Surrogate-model predictions

Task: estimate the surrogate HSE06 result for S interstitial carrying total charge 0 in WSe2 (bulk 2H).
Answer: migration barrier 1.04 eV

Q: What does ML-estimated HSE06 give for a Ge_Ca substitution paired with P in place of one F atom in fluorite CaF2 (remark: shallow levels aren't counted)?
A: The +8/+6 thermodynamic level (from VBM) is 1.5 eV.

Q: What does ML-HSE06 give for a Nb_Hf substitution next to a Fe interstitial in polar orthorhombic HfO2 (remark: shallow levels aren't counted)?
A: The transition level above valence band (-2/-3) is 5.45 eV.

Task: estimate the ML-predicted HSE06 result for interstitial Be paired with a Co_i interstitial in wurtzite GaN in P63mc (remark: shallow levels aren't counted).
Answer: +3/+1 charge-state transition energy above the VBM 2.8 eV

Q: What does ML-HSE06 give for Y on Si's site next to a vacancy of Si in α-quartz SiO2 in P3221 (remark: shallow levels aren't counted)?
A: The (+1/0) level measured from the valence band maximum is 1.35 eV.

Q: What does surrogate HSE06 give for Be interstitial in charge state +2 in ZrO2 in P42/nmc (tetragonal)?
A: The migration enthalpy is 1.28 eV.

Task: estimate the estimated HSE06 result for a vanadium interstitial defect adjacent to a Sr-for-Zn substitution in ZnO (remark: shallow levels aren't counted).
Answer: (+2/+1) level relative to the valence band maximum 1.93 eV

Task: estimate the surrogate HSE06 result for a S_O substitution paired with tellurium replacing an oxygen atom in beta-Ga2O3 in C2/m (remark: shallow levels aren't counted).
Answer: transition level for +4/+2 relative to the VBM 1.12 eV

Task: estimate the surrogate HSE06 result for P on O's site next to a vacancy of O in rutile SnO2 in P42/mnm.
Answer: binding energy (positive if they attract) (P_O(0) + v_O(+2) → P_O–v_O(+2)) 0.84 eV

Task: estimate the ML-predicted HSE06 result for a complex of Be at an Al site and a Mn atom at an interstitial site in rhombohedral LaAlO3 in R-3c.
Answer: E_B (neutral) 3.86 eV

Task: estimate the ML-HSE06 result for the first-neighbour pair formed by the F_i defect and a vacancy on the C sublattice in 4H-SiC (remark: shallow levels aren't counted).
Answer: energy of the +3/+2 transition above the valence band top 0.43 eV

Q: What does ML-estimated HSE06 give for a single P atom replacing O and one Zr atom in place of a host Ga atom side by side in crystalline InGaZnO4, with Ga and Zn ordered in rows?
A: The fixed-charge binding energy for P_O(+1) + Zr_Ga(+1) → P_O–Zr_Ga(+2) is -0.23 eV.